Machine-learning estimates for real and hypothetical materials (not first-principles results):

Crystal & Space group & Case & Theory & Remark & Result \\
\hline
orthorhombic Ti4SnSb2 & Cmcm & (130) slab & an ML model of the study of adsorption in HSE06 (starting from r2SCAN's structures) & - & chlorine adsorption energy calculated with the HSE06 hybrid functional -2.45 eV \\
Sr3Zn4Al7 & C2/m & - & ML-r2SCAN & - & estimated band gap E_g 0.00 eV \\
tetragonal Ni20Te3P4F & I-4m2 & - & ML-r2SCAN & - & K_0 166 GPa \\
orthorhombic Mg3CrFe2O9 & Pbcm & - & ML-r2SCAN+U & - & average linear thermal expansion coefficient at room temperature 9.3 ×10⁻⁶ K⁻¹ \\
MgZn2S3 & Imm2 & Pd on Zn's site & ML-r2SCAN with HSE06 band edges & further charges may be stable & (+/0) defect level above the top of the valence band 0.67 eV \\
trigonal ZnSnTeO6 & P321 & Ru-for-Te substitution (RuTe) & ML-DD-RSH-CAM & further charges may be stable & (0/-) defect level above the top of the valence band 2.30 eV \\
monoclinic Al4Sn2HO8F3 & P2_1/c & F antisite on the O site (FO) & ML-HSE06 & further charges may be stable & (+/0) defect level above the top of the valence band 3.89 eV \\
MgAl2Si3As4 & C2 & - & ML-r2SCAN+rVV10 & - & modulus of elasticity in shear 37.8 GPa \\
cubic TiCoSb & F-43m & Sn-for-Sb substitution (SnSb), in the growth that favours it most & ML-r2SCAN with HSE06 band edges & further charges may be stable & ΔH_f (E_F = E_VBM + E_g/2) -0.05 eV \\
amorphous Al90Zr10 oxynitride with 50% N & - & - & ML-r2SCAN+rVV10 & a learned potential made the glass & mass density 3.41 g/cc \\
trigonal PtSe2(0001)/rhombohedral ZnSnO3(11-20) junction & - & - & ML-r2SCAN+rVV10 & this method failed a lab check & work of interfacial separation 0.43 J/m^2 \\
monoclinic Ca2Al5F19 & C2/m & - & ML-HSE06 & - & estimated band gap E_g 9.61 eV \\
a-ZrO2-BaO (molar ratio 64:36) & - & - & ML-r2SCAN+rVV10 & a learned potential made the glass & mass density 5.30 g/cc \\
CaLaTaO4F2 & P-1 & (010) surface, from the bulk band edges & ML-HSE06 & - & IP 7.80 eV \\
monoclinic PaS3 & P2_1/m & interstitial H atom (H_i) & ML-r2SCAN+rVV10 with HSE06 band edges & further charges may be stable & (0/-) defect level above the top of the valence band 1.20 eV \\
rhombohedral BiCuO3 & R3c & migration of the Bi vacancy, ion charge: 2, path: the easiest & ML-HSE06 on a learned potential's paths & - & migration energy 2.12 eV \\
rhombohedral AuCeS2 & R-3m & - & ML-r2SCAN+rVV10 and HSE06 & - & ε_inf 5.11 \\
BePd/Ge(111) & - & - & ML-r2SCAN & - & areal energy density of the interface 0.62 J/m^2 \\
Ca & P63/mmc & dilute Si solute & ML-r2SCAN & - & solution energy E_sol (elemental solute reference) -0.56 eV \\
RaCaLu2Hf2Se9 & P-1 & - & ML-r2SCAN & - & average linear thermal expansion coefficient at room temperature 12.8 ×10⁻⁶ K⁻¹ \\
a-Te67S19Ag8Ge6 & - & - & ML-r2SCAN with HSE06's shift & a learned potential made the glass; this method failed a lab check & estimated optical band gap (Tauc) 0.46 eV \\
monoclinic SrAu3Sb & C2/m & - & ML-r2SCAN+rVV10 & - & Drude plasma frequency 3.80 eV \\
monoclinic La4Rh2In5 & P2/m & - & ML-r2SCAN & - & Drude plasma frequency 3.38 eV \\
tetragonal CrCd4In7Sn4As16 & I-4 & (100) slab & ML-r2SCAN & - & surface energy σ 0.63 J/m^2 \\